Machine-learning estimates, not calculations

At the ML-r2SCAN+rVV10 level, Na₃P(0001) on top of AlSb(111)A shows a work of separation of 1.02 J m-2.

At the ML-r2SCAN+rVV10 level, Ru₇B₃(112̄0) on top of PbBr₂(101) (remark: this method failed a lab check: work of separation) shows a work of separation of 1.36 J m-2.

According to ML-r2SCAN+rVV10, PaAs₂(001) on top of NbPd₃(001) has a work of separation of 3.42 J m-2.

At the ML-r2SCAN+rVV10 level, an Al₃Sc(111)/ThO₂(111) (fluorite type) stack (remark: this method failed a lab check: a work of adhesion's change between two substrates) shows a work of separation of 0.89 J m-2.

According to ML-r2SCAN+rVV10, P-62m CaP(10-10) on Fm-3m KBr(100) has a work of separation of 0.63 J m-2.

According to ML-r2SCAN+rVV10, I41/a BaWO4(001) on P4/nmm CaHBr(001) has a work of separation of 0.42 J m-2.

According to ML-r2SCAN+rVV10, RuAl(110) on top of UO₃(100) (remark: this method failed a lab check: work of separation) has a work of separation of 1.75 J m-2.

According to ML-r2SCAN+rVV10, NiAl(110) on top of LaPd₃(100) has a work of separation of 3.44 J m-2.

According to ML-r2SCAN+rVV10, Fm-3m VN(100) on P6/mmm LaGa2(0001) has a work of separation of 1.93 J m-2.

According to ML-r2SCAN+rVV10, CuS₂(100) on top of Y₂C₃(100) has a work of separation of 2.96 J m-2.

At the ML-r2SCAN+rVV10 level, ThTe(110) on top of BaNb₄O₆(001) shows a work of separation of 1.7 J m-2.

According to ML-r2SCAN+rVV10, Ti₃AlN(110) on top of In(110) has a work of separation of 2.95 J m-2.

According to ML-r2SCAN+rVV10, Zr₅Te₆(112̄0) on top of HfS₃(001) (remark: this method failed a lab check: work of separation) has a work of separation of 1.13 J m-2.

According to ML-r2SCAN+rVV10, a Zr(0001)/TiN(110) (rock salt type) stack (remark: this method has passed no lab check, and failed one on pairs that react) has a work of separation of 4.22 J m-2.

According to ML-r2SCAN+rVV10, TiSi(001) on top of TiTc(111) has a work of separation of 4.32 J m-2.

At the ML-r2SCAN+rVV10 level, a Sn(100)/YVO₄(110) (zircon type) stack (remark: this method failed a lab check: a work of adhesion's change between two substrates) shows a work of separation of 0.44 J m-2.

According to ML-r2SCAN+rVV10, Pt(110) on top of SrHg(111) has a work of separation of 3.17 J m-2.

At the ML-r2SCAN+rVV10 level, Ibam Ba2ZnSb2(010) on I-42m Cu2HgSiTe4(110) shows a work of separation of 0.78 J m-2.

According to ML-r2SCAN+rVV10, HfH₂(101) on top of Y₂Si₂O₇(110) (remark: this method failed a lab check: work of separation) has a work of separation of 0.93 J m-2.

At the ML-r2SCAN+rVV10 level, Mo₂C(101) on top of MoC(101̄0) shows a work of separation of 5.14 J m-2.

According to ML-r2SCAN+rVV10, PtSi(100) on top of AuZn(100) has a work of separation of 2.76 J m-2.

According to ML-r2SCAN+rVV10, AlSb(100) on top of OsSb₂(110) has a work of separation of 1.17 J m-2.

According to ML-r2SCAN+rVV10, Pm-3m ScAl3(110) on R-3 BaSnF6(11-20) (remark: this method failed a lab check: work of separation) has a work of separation of 1.25 J m-2.

According to ML-r2SCAN+rVV10, YSb(100) on top of PbBr₂(100) (remark: this method failed a lab check: work of separation) has a work of separation of 0.71 J m-2.

At the ML-r2SCAN+rVV10 level, LuIr₂(111) on top of ScPt(110) shows a work of separation of 3.85 J m-2.

At the ML-r2SCAN+rVV10 level, tetragonal YSi₂(001) on top of NdScO₃(101) (remark: this method failed a lab check: work of separation) shows a work of separation of 1.45 J m-2.

At the ML-r2SCAN+rVV10 level, MnAl(201) on top of TiGe₂(010) shows a work of separation of 2.59 J m-2.

At the ML-r2SCAN+rVV10 level, P-3m1 CaI2(0001) on F-43m GaP(111)B shows a work of separation of 0.2 J m-2.

According to ML-r2SCAN+rVV10, cubic C(100) on top of CoAsS(100) has a work of separation of 3.52 J m-2.

According to ML-r2SCAN+rVV10, R-3m Y2C(0001) on Cmcm NiB(111) has a work of separation of 3.45 J m-2.

At the ML-r2SCAN+rVV10 level, Cr₅B₃(101) on top of Co₂FeAl(100) shows a work of separation of 5 J m-2.

According to ML-r2SCAN+rVV10, TiAl₃(101) on top of InSbS₃(001) (remark: this method failed a lab check: work of separation) has a work of separation of 2.43 J m-2.